Surrogate-model predictions

## GaAs, (O(As) + Mo(Ga)) complex
surrogate HSE results
binding energy for (Mo(Ga)-O(As))′ from Mo(Ga)× + O(As)′ (positive means attraction): 0.92 eV